Q: What does ML-r2SCAN give for KOsBeH7 (space group P4122) (at 300 K)?
A: The κL (isotopically pure) is 2.0 W/(m·K).

Q: What does ML-r2SCAN give for TlAg2Ga3Al4Te12 (space group P21) (temperature: 300)?
A: The isotropic average of the lattice thermal conductivity tensor at 300 K without isotopic disorder (phonon Boltzmann equation, r2SCAN meta-GGA) is 0.4 W/(m·K).

Task: estimate the ML-r2SCAN result for Mg15V6As4O40 (space group No. 65) (at T = 300 K).
Answer: κL (isotopically pure) 9 W/(m·K)

Task: estimate the ML-r2SCAN+U result for RbCrO2 (space group No. 166) (at T = 300 K).
Answer: κL (isotopically pure) 18 W/(m·K)

Task: estimate the ML-r2SCAN+rVV10 result for AuIn8As7S32 (space group No. 10) (temperature: 300).
Answer: isotropic average of the lattice thermal conductivity tensor at 300 K without isotopic disorder (phonon Boltzmann equation, r2SCAN meta-GGA) 1.3 W/(m·K)

Q: What does ML-r2SCAN give for HgNbO3 (space group No. 118)?
A: The isotropic average of the lattice thermal conductivity tensor at 300 K without isotopic disorder (phonon Boltzmann equation, r2SCAN meta-GGA) is 1.5 W/(m·K).

Q: What does ML-r2SCAN give for TlMgTe2 (space group No. 33) (temperature: 300)?
A: The isotropic average of the lattice thermal conductivity tensor at 300 K without isotopic disorder (phonon Boltzmann equation, r2SCAN meta-GGA) is 0.6 W/(m·K).

Q: What does ML-r2SCAN give for Cs3RbAl2Si2 (space group No. 112) (temperature: 300)?
A: The isotropic average of the lattice thermal conductivity tensor at 300 K without isotopic disorder (phonon Boltzmann equation, r2SCAN meta-GGA) is 0.4 W/(m·K).

Task: estimate the ML-r2SCAN result for YIO4 (space group No. 82).
Answer: isotropic average of the lattice thermal conductivity tensor at 300 K without isotopic disorder (phonon Boltzmann equation, r2SCAN meta-GGA) 1.8 W/(m·K)

Q: What does ML-r2SCAN give for Ag3Sc3HfSe8 (space group No. 166) (temperature: 300)?
A: The isotropic average of the lattice thermal conductivity tensor at 300 K without isotopic disorder (phonon Boltzmann equation, r2SCAN meta-GGA) is 0.7 W/(m·K).

Task: estimate the ML-r2SCAN+rVV10 result for WMo3O12 (space group P-1).
Answer: isotropic average of the lattice thermal conductivity tensor at 300 K without isotopic disorder (phonon Boltzmann equation, r2SCAN meta-GGA) 5 W/(m·K)

Q: What does ML-r2SCAN give for Ba2Sr2OF6 (space group P-1)?
A: The isotropic average of the lattice thermal conductivity tensor at 300 K without isotopic disorder (phonon Boltzmann equation, r2SCAN meta-GGA) is 2.2 W/(m·K).